crystal & symmetry & functional & remark & result \\
\hline
AlGaMgSe4 & Ama2 & ML-DD-r²SCANH with spin-orbit coupling & - & DD-r²SCANH Eg(min. direct) − Eg(fundamental) 0.011 eV \\
Na2O8PTbW & Ibca & ML-r2SCAN & - & hole mass parallel to the c-axis 19.0 mₑ \\
Ge3Ni3O16V3 & P4mm & ML-r²SCAN+U & - & average elastic wave velocity vm 4.81 km/s \\
Bi2SeSn & R-3m & ML-r²SCAN+rVV10 & - & lowest Drude plasma frequency 3.26 eV \\
Cd3Cl24Er3Li3Rb3Sc & P2_1/m & ML-HSE06 & 4f levels left out & estimated direct band gap 5.25 eV \\
Cu2HgSe2SiTe2 & Fmm2 & ML-r²SCAN+rVV10 & - & vibrational free energy F_vib at T = 50 K 25.3 meV/atom \\
SrSe2 & C2/c & ML-r²SCAN+rVV10 and r²SCAN & - & Fröhlich coupling constant α for electrons 0.95 \\
B2Ca3Rh7 & R-3m & ML-r2SCAN & - & r.m.s. Fermi speed 3.50 ×10⁵ m/s \\
Zr2TiIr2 & Immm & ML-r2SCAN & - & C13 139 GPa \\
Ac8CIr2 & C2/m & ML-r2SCAN & - & ρ·λ 35.4 ×10⁻¹⁶ Ω m² \\
KHoSe2 & R-3m & ML-r2SCAN & - & in-plane electron effective mass m*ab 0.46 mₑ \\
Ga6In5Sb & C2/m & ML-r2SCAN & - & interband ε2 at 3 eV 7.9 \\
Ca2Ga2Cu & C2/c & ML-r2SCAN & - & reflectivity for light of wavelength 450 nm 53.8 % \\
S3SbSc & R-3m & ML-r2SCAN & - & ρ 3.67 g/cm³ \\
Ba2Pd14Te6Zr11 & I4/mmm & ML-r2SCAN & - & lowest Drude plasma frequency 0.68 eV \\
As7Bi9Sn3Sr7 & P6/mmm & ML-r²SCAN+rVV10 & - & interband ε2 at 5 eV 6.69 \\